| Crystal | Space group | Theory | Magnetisation [T] |
|---|---|---|---|
| Al5Ru8Ta3 | Pm-3m | ML-DFT-r2SCAN | 0.017 |